Machine-learning estimates, not calculations

## Ni(100)/Lu2Ti2O7(100) stack
estimated r2SCAN+rVV10 results
remark: this method failed a lab check: work of separation
interface separation energy: 1.5 J/m²

## W2C(101)/ZrGe(001) stack
estimated r2SCAN+rVV10 results
interface separation energy: 3.8 J/m²

## ThN(100)/Li(100) stack
estimated r2SCAN+rVV10 results
interface separation energy: 1.3 J/m²

## ScB2(10-11)/V3Ge(110) stack
estimated r2SCAN+rVV10 results
interface separation energy: 4.2 J/m²

## MgCl2(0001)/CaTe(100) stack
estimated r2SCAN+rVV10 results
interface separation energy: 0.2 J/m²

## P42/mnm MoO2(101) on Cmcm LaRh(001)
estimated r2SCAN+rVV10 results
interface separation energy: 2.6 J/m²

## Pm-3m YAg(111) on P63/mmc MoTe2(0001)
estimated r2SCAN+rVV10 results
remark: this method failed a lab check: work of separation
interface separation energy: 1.1 J/m²

## W2B(211)/Ge(100) stack
estimated r2SCAN+rVV10 results
remark: this method failed a lab check: work of separation
interface separation energy: 2.9 J/m²

## Cu3Sn(001)/PtCoO2(01-12) stack
estimated r2SCAN+rVV10 results
interface separation energy: 1.6 J/m²

## ZrIr3(111)/NaRhO2(0001) stack
estimated r2SCAN+rVV10 results
remark: this method failed a lab check: work of separation
interface separation energy: 1 J/m²

## TiN(100)/PrMg2(110) stack
estimated r2SCAN+rVV10 results
interface separation energy: 1.7 J/m²

## Ag(001) on a ScPO4(100) substrate
estimated r2SCAN+rVV10 results
remark: this method failed a lab check: a work of adhesion's change between two substrates
work of interfacial separation per unit area: 0.6 J/m²